formula, symmetry, functional, result
KYSnS4, "P2_1, monoclinic", ML-r2SCAN+rVV10 and r2SCAN, dimensionless Fröhlich coupling strength for electrons 2.33
Ni6PdGa2, "C2/m, monoclinic", ML-r²SCAN, interband ε2 at 0.75 eV 62